Rough figures, taken from calculations and perturbed at random

## alpha-quartz SiO2 [P3221], sulfur on the oxygen site paired with a Li_i interstitial
approximate HSE06 results
remark: the host may rearrange around S_O–Li_i(0)
binding energy (positive if they attract) (between neutral defects): 0.1 eV

## zinc-blende AlAs, mobile interstitial S [-2]
approximate r2SCAN results
hopping barrier for long-range diffusion (in all three dimensions): 1.4 eV

## CdTe [F-43m], Ta_int^+2, zinc-blende, unpaired electrons: 3
approximate r2SCAN results
remark: The search reached its limit of time before it had tried every likely hop, so a lower path is likelier than usual; If the spin changes on the way, to 1 unpaired electrons, the barrier in r2SCAN could be as low as 0.87 eV
long-range migration barrier (in all three dimensions): 1.08 eV

## cubic GaAs, single Cu atom replacing Ga directly beside substitutional Ga on the As site
approximate HSE06 results
remark: Cu_Ga–Ga_As can rearrange into a lower defect
equilibrium binding energy at mid-gap: 1.13 eV

## BN [F-43m], Y_B-V_B pair, q = -3, zinc-blende
approximate r2SCAN results
rate-limiting migration barrier (in all three dimensions): 4.99 eV

## wurtzite AlN, B occupying one Al site next to Ca occupying one Al site
approximate HSE06 results
transition level above valence band (+1/0): 0.39 eV

## α-Al2O3, C on Al's site next to Ca on Al's site
approximate HSE06 results
transition level above valence band (0/-1): 5.53 eV

## Ni, Re_Ni with a neighbouring V_Ni, fcc
approximate r2SCAN results
diffusion barrier (in all three dimensions): 2.44 eV

## β-Ga2O3, S_O-Li_i complex
approximate HSE06 results
energy released by the reaction S_O(0) + Li_i(+1) → S_O–Li_i(+1): 0.16 eV

## Si2N2O [Cmc21], first-neighbour pair formed by C at a site normally held by N and a single B atom replacing Si
approximate HSE06 results
remark: B_Si–C_N(+2) has rearranged away from the named sites; the host may rearrange around B_Si–C_N(+2); B_Si–C_N can rearrange into a lower defect
binding energy when E_F lies at the valence band's top: 2.5 eV

## β-Si3N4 [P63/m], Si on N's site next to a vacancy of N
approximate HSE06 results
position of the +3/+2 level above the VBM: -0.24 eV

## hafnon, HfSiO4, single B atom replacing Si and substitutional La on the Hf site on neighbouring sites
approximate HSE06 results
remark: the host may rearrange around B_Si–La_Hf(+1)
binding energy of the complex formed via B_Si(+1) + La_Hf(0) → B_Si–La_Hf(+1): 1.91 eV

## Y3Al5O12, Ar(i)(0), garnet
approximate r2SCAN results
remark: In r2SCAN a form with the displaced host atom further from the guest, or the host further rearranged, lies up to 0.5 eV below the lowest compact form
rate-limiting migration barrier (in all three dimensions): 0.06 eV

## m-HfO2, La_Hf substitutional defect with a single Sn atom replacing Hf as its nearest neighbour
approximate HSE06 results
remark: the host may rearrange around La_Hf–Sn_Hf(+1); the host may rearrange around La_Hf(+1)
binding energy (positive if they attract) (La_Hf(+1) + Sn_Hf(0) → La_Hf–Sn_Hf(+1)): 0.74 eV

## 2H-WSe2, nearest-neighbour pair of a single N atom replacing Se and the Se monovacancy
approximate HSE06 results
+1/0 ionization level above the VBM: 0.26 eV

## 4H-SiC, carbon interstitial paired with an O_i interstitial
approximate HSE06 results
(+1/0) level measured from the valence band maximum: 1.57 eV